Estimated by a model fitted to DFT

Calculations on interstitial Cu next to interstitial Li in monoclinic HfO2 [P21/c] with estimated HSE06 (remark: shallow levels aren't counted) yield a transition level above valence band (+4/+3) of 0.46 eV.
Calculations on Hf incorporated on the Ga sublattice complexed with vanadium in an interstitial position in wurtzite GaN [P63mc, hexagonal] with estimated HSE06 (remark: shallow levels aren't counted) yield a (4+/3+) level relative to the valence band maximum of 0.73 eV.
Calculations on substitutional Cl on the O site paired with the Lu_Al substitutional defect at nearest-neighbour distance in alpha-Al2O3 [R-3c] with estimated HSE06 (remark: shallow levels aren't counted) yield a ε(+1/-1) above the valence band maximum of 7.74 eV.
Calculations on the 1NN complex of a vacancy left by a missing Zr atom with the Na_Zr substitutional defect in monoclinic ZrO2 with estimated HSE06 (remark: shallow levels aren't counted) yield a thermodynamic charge transition level (-5/-7) from the valence band of 2.79 eV.
With ML-HSE06, we obtain for a Ni_C substitution beside substitutional Au on the Si sublattice in 4H-SiC (remark: shallow levels aren't counted) a thermodynamic charge transition level (+2/+1) from the valence band of 0.21 eV.
Calculations on As on O's site next to Na on Ga's site in β-Ga2O3 with ML-predicted HSE06 (remark: shallow levels aren't counted) yield a location of ε(-2/-3) above the valence band edge of 3.7 eV.
Calculations on Ta on Zr's site next to Y on Hf's site in Hf0.5Zr0.5O2 in hafnia's polar orthorhombic form, with Hf and Zr in alternate (001) planes with surrogate HSE06 (remark: shallow levels aren't counted) yield a transition level above valence band (-2/-4) of 5.34 eV.
With ML-predicted HSE06, we obtain for substitutional sulfur on the nitrogen sublattice paired with an oxygen interstitial in β-Si3N4 (remark: shallow levels aren't counted) a -1/-3 level, VBM-referenced of 5.61 eV.
Calculations on substitutional Cu on the In site adjacent to the Zr_In substitutional defect in bixbyite In2O3 [Ia-3] with ML-estimated HSE06 (remark: shallow levels aren't counted) yield a +1/0 thermodynamic level (from VBM) of 0.9 eV.
Calculations on a nearest-neighbor pair of interstitial chlorine and fluorine at a carbon site in cubic diamond (C) with ML-predicted HSE06 (remark: shallow levels aren't counted) yield a position of the -1/-2 level above the VBM of 4.88 eV.